- IrCeSi (P2$_1$3): ML-r2SCAN real part of the dielectric constant at a wavelength of 633 nm 3.8